Crystal & Method & Remark & Result \\
\hline
monoclinic CaGa4O7(20-1) on a hexagonal ZnO(0001)A substrate & ML-r2SCAN+rVV10 with HSE06 band edges & - & hole barrier from CaGa4O7 into ZnO -0.67 eV \\
cubic Bi2Sn2O7(110) on a cubic AlP(110) substrate & ML-r2SCAN+rVV10 with HSE06 band edges & - & hole barrier from Bi2Sn2O7 into AlP -1.48 eV \\
monoclinic MgGeO3(110) on a hexagonal GaN(10-10) substrate & ML-r2SCAN+rVV10 with HSE06 band edges & - & hole barrier from MgGeO3 into GaN -1.93 eV \\
tetragonal Nd2O2Te(103) on an orthorhombic Bi2TeO6(010) substrate, lattice match 2 & ML-r2SCAN+rVV10 with HSE06 band edges & 4f levels left out & hole barrier from Nd2O2Te into Bi2TeO6 2.13 eV \\
P63mc CdBr2(0001) [4H polytype] on P4mm PbTiO3(100) & ML-r2SCAN+rVV10 with HSE06 band edges & - & hole barrier from CdBr2 into PbTiO3 -1.99 eV \\
rock-salt LiI(110) on a tetragonal LaCuOSe(102) substrate & ML-r2SCAN+rVV10 with HSE06 band edges & - & hole barrier from LiI into LaCuOSe -1.59 eV \\
rhombohedral CaSnF6(01-12) on an orthorhombic La2TiO5(100) substrate & ML-r2SCAN+rVV10 with HSE06 band edges & - & hole barrier from CaSnF6 into La2TiO5 -3.77 eV \\
cubic BAs(110) on a trigonal BaMg2P2(0001) substrate & ML-r2SCAN+rVV10 with HSE06 band edges & - & hole barrier from BAs into BaMg2P2 -0.05 eV \\
tetragonal Ga2AsP(112) [zincblende (110)] on a cubic PbSe(100) substrate & ML-r2SCAN+rVV10 with HSE06 band edges & - & hole barrier from Ga2AsP into PbSe -0.19 eV \\
Fm-3m PbS(111) on Pnma GeS(001), fit 2 & ML-r2SCAN+rVV10 with HSE06 band edges & - & hole barrier from PbS into GeS 0.85 eV \\
trigonal Pd3P2S8(0001) on a tetragonal CuInS2(101) substrate & ML-r2SCAN+rVV10 with HSE06 band edges & - & hole barrier from Pd3P2S8 into CuInS2 -1.38 eV \\
cubic SrSe(100) on a trigonal CaZn2P2(0001) substrate & ML-r2SCAN+rVV10 with HSE06 band edges & - & hole barrier from SrSe into CaZn2P2 -1.24 eV \\